ML-DFT (r2SCAN) gives LaS on a Si(111) substrate a specific interfacial energy of 0.8 J m⁻².